Estimates for ideal, clean interfaces

Calculations on an α-BaCu2S2(100)/trigonal lanthanum oxide (0001) junction with ML-estimated r2SCAN+rVV10 yield a work of separation of 1.1 J/m2. With ML-estimated r2SCAN+rVV10, we obtain for P63/mmc Nd(0001) on Fm-3m TaN(100) a work of separation of 2.2 J/m2. With ML-estimated r2SCAN+rVV10, we obtain for a cubic boron phosphide (110)/hexagonal tungsten diselenide (0001) junction a work of separation of 0.3 J/m2. Calculations on a rhombohedral lanthanum aluminate (01-12)/cubic magnesium sulfide (100) junction with ML-estimated r2SCAN+rVV10 yield a work of separation of 1.1 J/m2.